Task: estimate the ML-r2SCAN+rVV10 with HSE06 band edges result for a Ni₃P(110) [I4̄] contact on Bi₁₂SiO₂₀(100) [I23] (remark: this method failed a lab check).
Answer: n-type Schottky barrier height 1.0 eV

Task: estimate the ML-r2SCAN+rVV10 with HSE06 band edges result for Fm-3m Ag(111) on P4/nmm NdOBr(001) (remark: this method failed a lab check; 4f levels left out).
Answer: n-type Schottky barrier height 1.6 eV

Task: estimate the ML-r2SCAN+rVV10 with HSE06 band edges result for an YH₂(111) [Fm3̄m] contact on TiO₂(100) [P4₂/mnm] (remark: this method failed a lab check).
Answer: n-type Schottky barrier height 0.5 eV

Q: What does ML-r2SCAN+rVV10 with HSE06 band edges give for a HfTe₃(001) [P2₁/m] contact on BaTiO₃(100) [Amm2] (remark: this method failed a lab check)?
A: The n-type Schottky barrier height is 1.7 eV.

Q: What does ML-r2SCAN+rVV10 with HSE06 band edges give for P63/mmc C(0001) on Fm-3m LiCl(100) (remark: this method failed a lab check)?
A: The n-type Schottky barrier height is 4.1 eV.

Q: What does ML-r2SCAN+rVV10 with HSE06 band edges give for a CuAl₂(211) [I4/mcm] contact on HfZrO₄(101) [P1̄] [baddeleyite (-101)], coincidence cell 3 (remark: this method failed a lab check)?
A: The n-type Schottky barrier height is 1.0 eV.

Task: estimate the ML-r2SCAN+rVV10 with HSE06 band edges result for P63/mmc Hf(10-10) on R3m Sb2TeSe2(0001) (remark: this method failed a lab check).
Answer: n-type Schottky barrier height -0.1 eV

Q: What does ML-r2SCAN+rVV10 with HSE06 band edges give for a ScAl₃(110) [Pm3̄m] contact on Ba₂MgWO₆(110) [Fm3̄m] (remark: this method failed a lab check)?
A: The n-type Schottky barrier height is 0.3 eV.

Task: estimate the ML-r2SCAN+rVV10 with HSE06 band edges result for a Co(0001) [P6₃/mmc] contact on AlInN₂(100) [Pmc2₁] [wurtzite (11-20)], coincidence cell 2 (remark: this method failed a lab check).
Answer: n-type Schottky barrier height 0.6 eV

Task: estimate the ML-r2SCAN+rVV10 with HSE06 band edges result for Pmmn RuB2(001) on P4/nmm NdSF(001) (remark: this method failed a lab check; 4f levels left out).
Answer: n-type Schottky barrier height -0.1 eV

Task: estimate the ML-r2SCAN+rVV10 with HSE06 band edges result for a PrMg₂(110) [Fd3̄m] contact on Sm₂O₂Se(011̄1) [P3̄m1] (remark: this method failed a lab check; 4f levels left out).
Answer: n-type Schottky barrier height 0.6 eV

Q: What does ML-r2SCAN+rVV10 with HSE06 band edges give for a Pt₃Ge(101) [I4/mcm] contact on TlSe(110) [I4/mcm] (remark: this method failed a lab check)?
A: The n-type Schottky barrier height is 0.2 eV.

Task: estimate the ML-r2SCAN+rVV10 with HSE06 band edges result for a Cr(111) [Im3̄m] contact on FeSe₂(010) [Pnnm] (remark: this method failed a lab check).
Answer: n-type Schottky barrier height 1.2 eV

Task: estimate the ML-r2SCAN+rVV10 with HSE06 band edges result for a FePt(001) [P4/mmm] contact on CdSiAs₂(101) [I4̄2d] (remark: this method failed a lab check).
Answer: n-type Schottky barrier height 0.9 eV

Task: estimate the ML-r2SCAN+rVV10 with HSE06 band edges result for a NbN(101̄0) [P6̄m2] contact on SrCaGe(001) [Pnma] (remark: this method failed a lab check).
Answer: n-type Schottky barrier height 0.7 eV

Q: What does ML-r2SCAN+rVV10 with HSE06 band edges give for Fm-3m Al(100) on C2/c Nb2O5(100), fit 2 (remark: this method failed a lab check)?
A: The n-type Schottky barrier height is 0.2 eV.